{"compound": "Ba6CoRh5", "space_group": "Cmmm", "method": "ML-r2SCAN", "logarithmic derivative of the magnetic moment with respect to volume": 0.57}
{"compound": "La3Zr4CoAg4Pd3", "space_group": "I422", "method": "ML-r2SCAN", "logarithmic derivative of the magnetic moment with respect to volume": 2.20}
{"compound": "Ti8Mn2BeNb10Cu", "space_group": "P4/mmm", "method": "ML-r2SCAN", "logarithmic derivative of the magnetic moment with respect to volume": 2.90}
{"compound": "MnRh2Se4", "space_group": "Fd-3m", "method": "ML-r2SCAN", "logarithmic derivative of the magnetic moment with respect to volume": 0.29}
{"compound": "Li2NiRh2O6", "space_group": "C2/m", "method": "ML-r2SCAN+U", "logarithmic derivative of the magnetic moment with respect to volume": 0.34}
{"compound": "Mg4FeCo2Ge", "space_group": "P-6m2", "method": "ML-r2SCAN", "logarithmic derivative of the magnetic moment with respect to volume": 0.73}
{"compound": "Mn5S3N", "space_group": "P63/mcm", "method": "ML-r2SCAN", "logarithmic derivative of the magnetic moment with respect to volume": 0.47}
{"compound": "Gd2MgCuB10O20", "space_group": "Ibam", "method": "ML-r2SCAN", "logarithmic derivative of the magnetic moment with respect to volume": 0.01}
{"compound": "Mn2(CO3)3", "space_group": "P-1", "method": "ML-r2SCAN+U", "logarithmic derivative of the magnetic moment with respect to volume": 0.07}
{"compound": "V5W4Rh", "space_group": "P4/mmm", "method": "ML-r2SCAN", "logarithmic derivative of the magnetic moment with respect to volume": 8.41}
{"compound": "Ca3Mn2N4", "space_group": "C2/m", "method": "ML-r2SCAN", "logarithmic derivative of the magnetic moment with respect to volume": 0.60}
{"compound": "ZnMnCr4Se8", "space_group": "F-43m", "method": "ML-r2SCAN", "logarithmic derivative of the magnetic moment with respect to volume": 0.36}
{"compound": "In10CoNi3Ru8", "space_group": "P4/nmm", "method": "ML-r2SCAN", "logarithmic derivative of the magnetic moment with respect to volume": 1.97}
{"compound": "AlRu2O6", "space_group": "P321", "method": "ML-r2SCAN+U", "logarithmic derivative of the magnetic moment with respect to volume": 0.96}
{"compound": "ZnRu6Ga5", "space_group": "Cmmm", "method": "ML-r2SCAN", "logarithmic derivative of the magnetic moment with respect to volume": 6.69}
{"compound": "IrRu5As4", "space_group": "P4/mmm", "method": "ML-r2SCAN", "logarithmic derivative of the magnetic moment with respect to volume": 5.00}